According to ML-r2SCAN, SrCaBe2SnN4 (No. 2) has a m*_h,∥c of 1.8 m_0. At the ML-r2SCAN level, LaAuSe2 (No. 194) shows a m*_h,∥c of 0.6 m_0. At the ML-r2SCAN level, NaSn (I41/acd) shows a m*_h,∥c of 0.4 m_0. At the ML-r2SCAN+U level, MgZnMnF6 (P-31c) shows a m*_h,∥c of 8 m_0. At the ML-r2SCAN+rVV10 level, Ba2Sr2Bi2O (No. 194) shows a m*_h,∥c of 0.4 m_0. According to ML-r2SCAN+rVV10, Rb2O (No. 166) has a m*_h,∥c of 5 m_0. At the ML-r2SCAN+U+rVV10 level, Fr2WSCl5 (No. 107) shows a m*_h,∥c of 8 m_0. At the ML-r2SCAN level, Sr3VN3 (Cmcm) shows a m*_h,∥c of 1.2 m_0.